Values estimated by a neural network for materials that may not exist (not first-principles results)

[ML-r2SCAN] Mo61Ta39 metallic glass (remark: a learned potential made the glass): mass density ρm = 12.66 g/cm³
[ML-r2SCAN+rVV10] amorphous Ti54Bi46 oxide (remark: a learned potential made the glass): mass density ρm = 6.55 g/cm³
[ML-r2SCAN+rVV10] amorphous Mg44Ti29Sb27 oxide (remark: a learned potential made the glass): mass density ρm = 4.35 g/cm³
[ML-r2SCAN+rVV10] a-Al0.43Si0.34Y0.23O1.67 (remark: a learned potential made the glass): mass density ρm = 3.38 g/cm³
[ML-r2SCAN+rVV10] amorphous Ge54Se26S20 (remark: a learned potential made the glass): mass density ρm = 4.40 g/cm³
[ML-r2SCAN] a-B18Fe52P22W8 (remark: a learned potential made the glass): mass density ρm = 7.80 g/cm³
[ML-r2SCAN+rVV10] amorphous Hf46Si30Fe24 oxide (remark: a learned potential made the glass): mass density ρm = 6.28 g/cm³
[ML-r2SCAN] B13Mo71P16 metallic glass (remark: a learned potential made the glass): mass density ρm = 8.76 g/cm³
[ML-r2SCAN] In22Ta5Ti32W41 metallic glass (remark: a learned potential made the glass): mass density ρm = 11.60 g/cm³
[ML-r2SCAN+rVV10] a-Al0.7Nb0.3O1.8 (remark: a learned potential made the glass): mass density ρm = 3.84 g/cm³
[ML-r2SCAN+rVV10] amorphous Sb44Te37Sn19 (remark: a learned potential made the glass): mass density ρm = 6.13 g/cm³
[ML-r2SCAN] a-B7Fe86Se3Si4 (remark: a learned potential made the glass): mass density ρm = 7.36 g/cm³